Estimates from a network trained on simulations (not simulated directly)

Ti2Mn2Si2Ir (Cmcm); ML-r²SCAN; predicted band gap: 0.00 eV
In5BiSe5 (C2/m); ML-r2SCAN+rVV10; predicted band gap: 0.00 eV